A fitted model's guesses for real and hypothetical materials:

We ran ML-r2SCAN+rVV10 shifted to the HSE06 gap on C14H13N3OS (P-1) and found that its long-wavelength refractive-index anisotropy is 0.43.

When N16H11FS4 (P-1, No. 2) is calculated with ML-r2SCAN+rVV10 shifted to the HSE06 gap, the long-wavelength refractive-index anisotropy is 0.196.

When Ga2Te5 (digallium pentatelluride) (Cc, No. 9) is calculated with ML-r2SCAN+rVV10 shifted to the HSE06 gap, the long-wavelength refractive-index anisotropy is 0.71.

We ran ML-r2SCAN shifted to the HSE06 gap on Na2CuYF7 (Pnma, No. 62) and found that its long-wavelength refractive-index anisotropy is 0.0246.

When Ag4IClF2 (C2, No. 5) is calculated with ML-r2SCAN shifted to the HSE06 gap, the long-wavelength refractive-index anisotropy is 0.082.

We ran ML-r2SCAN shifted to the HSE06 gap on CsTiAlPb3O7 (C2) and found that its long-wavelength refractive-index anisotropy is 0.071.

We ran ML-r2SCAN shifted to the HSE06 gap on Li2HfF6 (lithium hexafluorohafnate) (P-31m, No. 162) and found that its long-wavelength refractive-index anisotropy is 0.0083.

We ran ML-r2SCAN shifted to the HSE06 gap with spin–orbit coupling on BiInTeS2 (P21/m, No. 11) and found that its long-wavelength refractive-index anisotropy is 0.44.